# Properties predicted by machine learning for known or invented materials (not calculations)

When C₆H₉Br₂IN₂ (P1̄) is calculated with ML-r2SCAN+rVV10 shifted to the HSE06 gap, the efficiency of an ideal solar cell 0.5 μm thick by direct absorption is 5 %.
When Rb₂Sc₂HfS₆ (rubidium scandium hafnium sulfide) (C2/m) is calculated with ML-r2SCAN+rVV10 shifted to the HSE06 gap, the efficiency of an ideal solar cell 0.5 μm thick by direct absorption is 1 %.
When Ba₃Zn₂H₁₂ (barium zinc hydride) (P3̄m1) is calculated with ML-r2SCAN shifted to the HSE06 gap+SOC, the efficiency of an ideal solar cell 0.5 μm thick by direct absorption is 3 %.
We ran ML-r2SCAN+rVV10 shifted to the HSE06 gap on Be1 Bi2 Se2 Te2 (C2) and found that its efficiency of an ideal solar cell 0.5 μm thick by direct absorption is 24 %.
When Cs3W2O7Cl (P63/mmc) is calculated with ML-r2SCAN shifted to the HSE06 gap, the efficiency of an ideal solar cell 0.5 μm thick by direct absorption is 0 %.
When Rb2LaUTe4 (P2/m) is calculated with ML-r2SCAN shifted to the HSE06 gap, the efficiency of an ideal solar cell 0.5 μm thick by direct absorption is 28 %.
When Br1 Po1 Sc1 (Pmmn) is calculated with ML-r2SCAN+rVV10 shifted to the HSE06 gap, the efficiency of an ideal solar cell 0.5 μm thick by direct absorption is 15 %.
When S1 Sb1 Se3 V1 (P2₁) is calculated with ML-r2SCAN+rVV10 shifted to the HSE06 gap, the efficiency of an ideal solar cell 0.5 μm thick by direct absorption is 25 %.
When K₂CdSnS₄ (potassium cadmium tin sulfide) (I4̄) is calculated with ML-r2SCAN+rVV10 shifted to the HSE06 gap, the efficiency of an ideal solar cell 0.5 μm thick by direct absorption is 3 %.
When Ag2 Ra1 S4 Si1 (I222) is calculated with ML-r2SCAN shifted to the HSE06 gap, the efficiency of an ideal solar cell 0.5 μm thick by direct absorption is 3 %.
We ran ML-r2SCAN shifted to the HSE06 gap+SOC on La3Y2Sb9Te9S12 (P21) and found that its efficiency of an ideal solar cell 0.5 μm thick by direct absorption is 23 %.
We ran ML-r2SCAN+rVV10 shifted to the HSE06 gap on Cd1 H26 N8 O6 P22 (P1̄) and found that its efficiency of an ideal solar cell 0.5 μm thick by direct absorption is 1 %.
When CoAlNb₄O₈ (cobalt aluminum niobium oxide) (F4̄3m) is calculated with ML-r2SCAN shifted to the HSE06 gap, the efficiency of an ideal solar cell 0.5 μm thick by direct absorption is 25 %.
When Bi3 Br3 Ca1 O4 (I4mm) is calculated with ML-r2SCAN+rVV10 shifted to the HSE06 gap, the efficiency of an ideal solar cell 0.5 μm thick by direct absorption is 6 %.
We ran ML-r2SCAN+rVV10 shifted to the HSE06 gap on In2 Po4 Ra1 (I422) and found that its efficiency of an ideal solar cell 0.5 μm thick by direct absorption is 12 %.
When Ba3 S8 Sb2 (P2₁/c) is calculated with ML-r2SCAN+rVV10 shifted to the HSE06 gap, the efficiency of an ideal solar cell 0.5 μm thick by direct absorption is 9 %.
We ran ML-r2SCAN shifted to the HSE06 gap on Na4Mn4(C2O4)3F6 (P-1) and found that its efficiency of an ideal solar cell 0.5 μm thick by direct absorption is 0 %.
When Gd3AlO6 (P4/n) is calculated with ML-r2SCAN shifted to the HSE06 gap, the efficiency of an ideal solar cell 0.5 μm thick by direct absorption is 0 %.
We ran ML-r2SCAN shifted to the HSE06 gap on Ac1 Fr1 O8 S2 (P1̄) and found that its efficiency of an ideal solar cell 0.5 μm thick by direct absorption is 0 %.
When F5 Mn4 O3 (Pc) is calculated with ML-r2SCAN+U shifted to the HSE06 gap, the efficiency of an ideal solar cell 0.5 μm thick by direct absorption is 25 %.
When KSnI₃ (potassium tin iodide) (Pnma) is calculated with ML-r2SCAN shifted to the HSE06 gap+SOC, the efficiency of an ideal solar cell 0.5 μm thick by direct absorption is 16 %.
When CuH₂₀C₁₅Br₂N₄O₆ (P1̄) is calculated with ML-r2SCAN+rVV10 shifted to the HSE06 gap, the efficiency of an ideal solar cell 0.5 μm thick by direct absorption is 0 %.
When RbSrCrO₄ (rubidium strontium chromium oxide) (P2₁/m) is calculated with ML-r2SCAN+U shifted to the HSE06 gap, the efficiency of an ideal solar cell 0.5 μm thick by direct absorption is 6 %.
When CsScZn₂Br₈ (cesium scandium zinc bromide) (R3̄) is calculated with ML-r2SCAN+rVV10 shifted to the HSE06 gap, the efficiency of an ideal solar cell 0.5 μm thick by direct absorption is 0 %.